Predictions of a model fitted to DFT for materials that may not exist (not simulated directly)

- CrTiMoO6 in P2_1/c, monoclinic: ML-r2SCAN+U estimated band gap E_g 1.00 eV
- monolayer SnS/Ru(11-20): ML-r2SCAN+rVV10 work of adhesion W_adh for rigid separation 4.32 J/m2
- Ag(111)/LiYF4(101) (scheelite type) interface: ML-r2SCAN+rVV10 with HSE06 band edges n-type Schottky barrier height 4.19 eV
- In in P6_3/mmc, hexagonal, isolated Al impurity: ML-r2SCAN heat of solution with respect to the pure elemental solute 0.54 eV
- amorphous Hf77Mo17Al6 oxide: ML-r2SCAN with HSE06's shift (remark: a learned potential made the glass; this method failed a lab check) estimated optical band gap (Tauc) 3.96 eV
- Si21.3Mg18.1O60.6 glass: ML-HSE06 (remark: a learned potential made the glass) estimated bandgap with tail states 5.42 eV
- Fe(110)/YF3(010) (β-YF3 type) interface: ML-r2SCAN+rVV10 with HSE06 band edges n-type Schottky barrier height 3.59 eV
- PtCu2 in R-3m, rhombohedral: ML-r2SCAN estimated band gap E_g 0.00 eV
- Ba3Mg in Pnma, orthorhombic, (101) surface: ML-r2SCAN surface energy per unit area 0.36 J/m2
- Ba3Mg7Ge4 in C2/m: ML-r2SCAN+rVV10 formation enthalpy -0.41 eV/atom
- SrMg2S3 in Immm, orthorhombic: ML-HSE06 formation enthalpy -1.76 eV/atom
- Sc2O3 in Ia-3, cubic, N_{O}: ML-r2SCAN with HSE06 band edges (remark: further charges may be stable) trap level E_t − E_v (0/−) 2.16 eV
- HfZrAl6 in I4mm, tetragonal: ML-PBEsol B_0 111 GPa
- In6WO12 in R-3, F on O's site: ML-r2SCAN with HSE06 band edges (remark: further charges may be stable) trap level E_t − E_v (+/0) 3.60 eV
- PtPdBi2 in P-3m1, trigonal, (0001) surface: ML-r2SCAN+rVV10 E_vac − E_F 4.32 eV
- K2BaYSe3Br in P2_1/m, monoclinic: ML-r2SCAN elastic shear modulus 17.1 GPa